Estimates from a network trained on simulations for real and hypothetical materials

Q: What does an ML model of a learned potential give for amorphous Si₀.₉₁Sr₀.₀₉O₁.₀₉₈N₀.₅₄₁?
A: The mass per unit volume is 2.8 g/cc.

Task: estimate the ML-r²SCAN result for Rh₄Al₁₁ in R3.
Answer: estimated energy band gap 0.0 eV

Q: What does ML-PBEsol with spin–orbit coupling give for TiRu3P2 in F222?
A: The intrinsic resistivity at 300 K is 99 μΩ·cm.

Task: estimate the ML-HSE06 result for SrN₂O₅ in Pna2₁ (remark: without LO-TO splitting).
Answer: highest-frequency Γ mode without LO–TO splitting 1576 cm^-1